Machine-learning estimates, not calculations

wurtzite AlN [P63mc], C on N's site next to interstitial Fe by ML-estimated DFT-HSE06 -> binding energy of the complex ((C_N-Fe_i)^2+ from C_N^0 + Fe_i^2+, energy released on pairing) 1.83 eV
rutile TiO2 [P42/mnm], Ga on Ti's site next to interstitial Fe by ML-predicted DFT-HSE06 -> binding energy of the complex ((Ga_Ti-Fe_i)^3+ from Ga_Ti^0 + Fe_i^3+, energy released on pairing) 0.52 eV
2H-MoS2 [P63/mmc], Al on Mo's site next to B on Mo's site by ML-predicted DFT-HSE06 -> binding energy of the complex (neutral pair from neutral constituents, energy released on pairing) 0.71 eV
alpha-Al2O3 [R-3c], Y on Al's site next to Zr on Al's site by ML-DFT-HSE06 (remark: shallow levels aren't counted) -> donor level (+/0) above E_v 5.96 eV